Compound  Symmetry  Theory  Spontaneous magnetization [T]
Bi3NiMn2O9  C2/c  ML-r2SCAN+U  0.562
Na$_{4}$GaCr$_{3}$O$_{8}$  R$\bar{3}$m  ML-r2SCAN+U  0.005
MnAlZn6  P4/mmm  ML-r²SCAN  0.289
NaNi2IO6  P212121  ML-r2SCAN+U  0.002
MnMoCoIr  Pmmm  ML-r²SCAN  0.516
Sc5Ni2Bi  I4/mcm  ML-r²SCAN  0.061
Y$_{3}$Cu$_{6}$Ni$_{2}$BiSe$_{12}$  Cmcm  ML-r2SCAN+rVV10  0.008
Ti27CrTe13Se13  Pmmn  ML-r²SCAN  0.010